# A fitted model's guesses (not calculations)

InAu$_3$AgPd$_5$ (C2/m, monoclinic)
functional: ML-r²SCAN
shear elastic modulus: 42 GPa